Machine-learning estimates, not calculations

Hf(0001)–SiO$_2$(100) (rutile type) interface
functional: surrogate r2SCAN+rVV10
remark: this method failed a lab check: a work of adhesion's change between two substrates
ideal work of separation (W$_{sep}$): 1.4 J/m^2

Tl(0001)–scheelite-type CaWO$_4$(001) interface
functional: surrogate r2SCAN+rVV10
remark: this method failed a lab check: a work of adhesion's change between two substrates
ideal work of separation (W$_{sep}$): 0.4 J/m^2